Learned estimates of DFT results for real and hypothetical materials:

Formula  Space group  Method  Result
Y3ScCu8P8  Pm-3, #200  ML-DFT-r2SCAN  ωp 2.45 eV
Ga7Si3  C2/m, #12  ML-DFT-r2SCAN  ωp 8.46 eV
PuNiGa  P-62m  ML-DFT-r2SCAN  ωp 1.68 eV
ZrGa2-type TiAl2  -  ML-DFT-r2SCAN  ωp 3.55 eV
Ta3Nb14In2C13  Cm, #8  ML-r²SCAN, from the Fermi surface  mean intraband plasma frequency 2.70 eV
Hf4Ga3  P6/mmm, #191  ML-DFT-r2SCAN  ωp 3.96 eV
Cs3Zn4Bi4PbAu2  Ibam, #72  ML-r²SCAN+rVV10, from the Fermi surface  mean intraband plasma frequency 2.59 eV
GdBCO  Pmmm, #47  ML-DFT-r2SCAN  ωp 2.20 eV
Mg2TiTaN4  P2/m, #10  ML-DFT-r2SCAN  ωp 4.36 eV
Mg6In7  R-3m, #166  ML-DFT-r2SCAN  intraband plasma energy at the r2SCAN level 6.52 eV
Sc2Pt2Sb3Si  R-3m, #166  ML-DFT-r2SCAN  ωp 3.54 eV
ThNi2  I4/mmm  ML-DFT-r2SCAN  ωp 4.33 eV